ZnCuAg2 (Fm-3m) by ML-r²SCAN -> bare conduction-electron plasma energy Ep 9.36 eV
YHo3ZrGa10Pt2 (P3m1) by ML-r²SCAN -> bare conduction-electron plasma energy Ep 3.25 eV
Mg5Cu8Si4BiAu4 (P-42m) by ML-r²SCAN -> bare conduction-electron plasma energy Ep 5.24 eV
Fe4NiIr (P21/m) by ML-r²SCAN -> bare conduction-electron plasma energy Ep 4.69 eV
La12Ni5Al (Immm) by ML-r²SCAN -> bare conduction-electron plasma energy Ep 2.06 eV
Au9Sc2Sn (P4/mmm) by ML-r²SCAN -> bare conduction-electron plasma energy Ep 4.58 eV
Ti2Al6Si (C2/m) by ML-r²SCAN -> bare conduction-electron plasma energy Ep 4.01 eV
Lu2Zn28AgRh (P4/m) by ML-r²SCAN -> bare conduction-electron plasma energy Ep 4.90 eV
SmPtHf (P63/mmc) by ML-r²SCAN -> bare conduction-electron plasma energy Ep 3.63 eV
Ta3Re10Mo2 (P-6) by ML-r²SCAN -> bare conduction-electron plasma energy Ep 3.44 eV
Mn2PdPt2 (Amm2) by ML-r²SCAN -> bare conduction-electron plasma energy Ep 3.84 eV
Hf4InO2Se (P-6m2) by ML-r²SCAN -> bare conduction-electron plasma energy Ep 3.82 eV
Ba2Sc3Zn4 (C2/m) by ML-r²SCAN -> bare conduction-electron plasma energy Ep 2.22 eV
CoNi2FeGe (P4/mmm) by ML-r²SCAN -> bare conduction-electron plasma energy Ep 4.83 eV
LiSr2Ga7 (C222) by ML-r²SCAN -> bare conduction-electron plasma energy Ep 3.66 eV
Zr2SiP3 (P-4m2) by ML-r²SCAN -> bare conduction-electron plasma energy Ep 4.09 eV
SrY4Tm2Ir3Pd (P-3m1) by ML-r²SCAN -> bare conduction-electron plasma energy Ep 3.08 eV
LaNbPdZn (R3m) by ML-r²SCAN -> bare conduction-electron plasma energy Ep 3.34 eV
SrPd2Ge2 (P4/nmm) by ML-r²SCAN -> bare conduction-electron plasma energy Ep 5.09 eV
Sc2CoCuSn4 (R-3m) by ML-r²SCAN -> bare conduction-electron plasma energy Ep 3.36 eV
Hf3Ta3Cr8InPd9 (P-42m) by ML-r²SCAN -> bare conduction-electron plasma energy Ep 2.69 eV
Mg4Ag (I4/mmm) by ML-r²SCAN -> bare conduction-electron plasma energy Ep 7.24 eV
Be9Co3Ir8 (Pmm2) by ML-r²SCAN -> bare conduction-electron plasma energy Ep 5.17 eV
Pd2Rh5SeS9 (P-3m1) by ML-r²SCAN -> bare conduction-electron plasma energy Ep 2.03 eV
Ba4Os7Ge6 (C2/m) by ML-r²SCAN -> bare conduction-electron plasma energy Ep 1.82 eV
Ca2ScMnGa3Pd7 (P4/mmm) by ML-r²SCAN -> bare conduction-electron plasma energy Ep 4.56 eV
Y3TmIn2 (P-3m1) by ML-r²SCAN -> bare conduction-electron plasma energy Ep 2.57 eV
Sr3Au2Al4 (C2/m) by ML-r²SCAN -> bare conduction-electron plasma energy Ep 3.49 eV
MnFe3Cu3Ir2Pt2 (C2/m) by ML-r²SCAN -> bare conduction-electron plasma energy Ep 3.62 eV
Ba2RhNi (R3m) by ML-r2SCAN+rVV10 -> bare conduction-electron plasma energy Ep 2.17 eV
Ba2Rh5Ge4 (Fmmm) by ML-r²SCAN -> bare conduction-electron plasma energy Ep 3.33 eV
Mg2MnAl (P4/mmm) by ML-r²SCAN -> bare conduction-electron plasma energy Ep 5.70 eV